Surrogate-model predictions

Q: What does surrogate r2SCAN+rVV10 give for Pt2B(0001) (P6_3/mmc) grown on Ca3VN3(010) (Cmcm) (remark: this method failed a lab check: work of separation)?
A: The work of separation is 1.8 J m-2.

Q: What does surrogate r2SCAN+rVV10 give for Al(111) (Fm-3m) grown on Dy(10-10) (P6_3/mmc)?
A: The work of separation is 2.33 J m-2.